Output of a DFT surrogate for real and hypothetical materials (not simulated directly).

When tetragonal As4Ni9Sr (P-4m2) is calculated with ML-r²SCAN+rVV10, the F_vib(1000 K) is -368 meV/atom.
When rhombohedral Bi2Se4Sn (R-3m) is calculated with ML-r²SCAN+rVV10, the F_vib(1000 K) is -532 meV/atom.
We ran ML-DFT-r2SCAN on rhombohedral Sc2SeSi (R-3m) and found that its F_vib(1000 K) is -334 meV/atom.
When LaBiO3 (Pnma) is calculated with ML-DFT-r2SCAN, the F_vib(1000 K) is -330 meV/atom.
When orthorhombic K2O4SiZn (Pmn2_1) is calculated with ML-DFT-r2SCAN, the F_vib(1000 K) is -247 meV/atom.
We ran ML-r²SCAN+rVV10 on monoclinic HfMn2Se6 (C2/m) and found that its F_vib(1000 K) is -414 meV/atom.
When trigonal CaFeO4Sc (P3) is calculated with ML-r²SCAN+U, the F_vib(1000 K) is -211 meV/atom.
When tetragonal Ir4NiRh4 (I4/mmm) is calculated with ML-DFT-r2SCAN, the F_vib(1000 K) is -390 meV/atom.
When orthorhombic In4S7Se4Sr5 (Imm2) is calculated with ML-r²SCAN+rVV10, the F_vib(1000 K) is -429 meV/atom.
When triclinic AsO6ScTi2 (P1) is calculated with ML-r²SCAN+U, the F_vib(1000 K) is -209 meV/atom.
When TlIBr2 (R-3m) is calculated with ML-r²SCAN+rVV10, the F_vib(1000 K) is -631 meV/atom.
When monoclinic La2O5Se (C2/c) is calculated with ML-r²SCAN+U, the F_vib(1000 K) is -284 meV/atom.
When orthorhombic AgDy2RbSe4 (Cmcm) is calculated with ML-r²SCAN+rVV10, the F_vib(1000 K) is -492 meV/atom.
When YInAl (P-62m) is calculated with ML-DFT-r2SCAN, the F_vib(1000 K) is -420 meV/atom.
We ran ML-DFT-r2SCAN on trigonal CaGaIrO6 (P-31c) and found that its F_vib(1000 K) is -220 meV/atom.
When orthorhombic C3Cr4Nb2 (Pnma) is calculated with ML-DFT-r2SCAN, the F_vib(1000 K) is -210 meV/atom.